Q: What does ML-r2SCAN shifted to the HSE06 gap give for ScTiSbO$_6$ in #182?
A: The E$_{onset}$ (direct absorption, α = 1/μm) is 4.49 eV.

Task: estimate the ML-r2SCAN shifted to the HSE06 gap result for Al2VCd4AsO12 in C2/c.
Answer: E$_{onset}$ (direct absorption, α = 1/μm) 3.83 eV

Q: What does ML-r2SCAN shifted to the HSE06 gap give for RbCo$_2$Cr$_3$S$_8$ in #12?
A: The E$_{onset}$ (direct absorption, α = 1/μm) is 1.87 eV.

Q: What does ML-r2SCAN+U shifted to the HSE06 gap give for CaCr$_2$O$_6$ in #12?
A: The E$_{onset}$ (direct absorption, α = 1/μm) is 2.73 eV.

Q: What does ML-r2SCAN+rVV10 shifted to the HSE06 gap give for strontium selenite (SrSeO$_3$) in #14?
A: The E$_{onset}$ (direct absorption, α = 1/μm) is 5.96 eV.

Q: What does ML-r2SCAN+U shifted to the HSE06 gap give for Ni$_5$V$_5$O$_{14}$ in #12?
A: The E$_{onset}$ (direct absorption, α = 1/μm) is 1.98 eV.

Q: What does ML-r2SCAN+rVV10 shifted to the HSE06 gap give for ordered RaSe$_{0.5}$S$_{0.5}$ in #166?
A: The E$_{onset}$ (direct absorption, α = 1/μm) is 3.22 eV.

Q: What does ML-r2SCAN shifted to the HSE06 gap give for Sr$_3$FeO$_3$Cl$_3$ in #62?
A: The E$_{onset}$ (direct absorption, α = 1/μm) is 4.42 eV.